amorphous 68.4Ta2O5–24.6SiO2–7Ga2O3 (mol%) was studied in ML-r2SCAN+rVV10 (remark: a learned potential made the glass), where its volumetric mass density equals 6.56 g cm⁻³.

C24H30MgY4O10Sb2 (C2, no. 5) was studied in ML-r2SCAN+rVV10, where its shear modulus equals 10.5 GPa.

ordered Cd4.5Hg1.5TeS2F6 (P-1, no. 2) was studied in ML-r2SCAN+rVV10, where its ΔHf equals -1.66 eV/atom.

A Li_i center in ordered In0.5Al0.5N (Pmc2_1, no. 26) was studied in ML-DD-RSH-CAM (remark: further charges may be stable), where its trap level Et − Ev (+1/0) equals 2.92 eV.

The (01-1) surface of Ba4Mo12S7O21 (P1) (from the bulk band edges) was studied in ML-r2SCAN+U, where its VBM depth below vacuum equals 4.67 eV.

Cs2HfSnTe4 (Fddd, no. 70) (at T = 300 K) was studied in ML-r2SCAN+rVV10, where its isotopically pure lattice thermal conductivity equals 0.308 W m⁻¹ K⁻¹.

BaBeB4O8 (P2_1, no. 4) was studied in ML-HSE06 with spin-orbit coupling, where its estimated bandgap energy equals 8.28 eV.

Within ML-r2SCAN+rVV10 with HSE06 band edges, the niobium(110)/ML h-BN junction (remark: this method failed a lab check) is found to have a Schottky barrier Φn of 1.95 eV.

Within ML-r2SCAN+rVV10, amorphous In34Ge17Te39S10 (remark: a learned potential made the glass) is found to have a modulus of elasticity of 31.5 GPa.

Within ML-DFT (r2SCAN), Zr2BC9 (Amm2, no. 38) is found to have an electrical resistivity at 300 K of 21.5 micro-ohm cm.

Within ML-DFT (r2SCAN), YAlMoO6 (P-31c, no. 163) is found to have a mh of 3.5 m_0.

NH4MnAs3S6 (R3, no. 146) was studied in ML-DFT (r2SCAN) (remark: without LO-TO splitting), where its highest optical phonon frequency at Γ equals 3319 cm-1.

the potassium(110)/sodium tantalate (120) (orthorhombic perovskite type) interface was studied in ML-r2SCAN+rVV10 with HSE06 band edges, where its Schottky barrier Φn equals -0.43 eV.

A Ti_i center in Pb3TiO5 (P1, no. 1) was studied in ML-r2SCAN with HSE06 band edges (remark: further charges may be stable), where its trap level Et − Ev (+1/0) equals 3.00 eV.

Within ML-HSE06+D3, ZrSb2O6F2 (P-3m1) is found to have an estimated bandgap energy of 4.40 eV.

The (01-12) facet of Na3Cu3P2 (R-3m, no. 166) was studied in an ML model of the study of adsorption in HSE06+D4 (starting from r2SCAN's structures), where its H adsorption energy (HSE06+D4) equals 0.45 eV.

Within ML-DFT (r2SCAN), Sc9GaCo2TeRu4 (R3m, no. 160) is found to have a ΔHf of -0.54 eV/atom.

Within ML-DFT (r2SCAN), ordered ScSb0.5As0.5 (Pmmn, no. 59) is found to have a bare plasma frequency ωpl of 2.34 eV.

Within ML-r2SCAN+rVV10, the (100) facet of CuPtTe4 (P2/m, no. 10) is found to have a work function of 4.99 eV.

Within ML-r2SCAN+rVV10, Au2SeS2 (Immm) is found to have a mh of 0.57 m_0.

KNaRu2O6 (P4/mmm) was studied in ML-HSE06, on the structure from r2SCAN, where its high-frequency dielectric constant equals 10.3.

Ag6TcF12 (R-3, no. 148) was studied in ML-DFT (r2SCAN), where its ΔHf equals -1.57 eV/atom.

Within ML-DFT (r2SCAN), zirconium disilicide deposited on zinc oxide (10-10) is found to have an interfacial energy of -1.49 J/m2.

A V_Ge^× center in Sn2Ge (P-3, no. 147) (germanium chemical potential at its upper limit) was studied in ML-DFT (r2SCAN), where its defect formation energy equals 1.53 eV.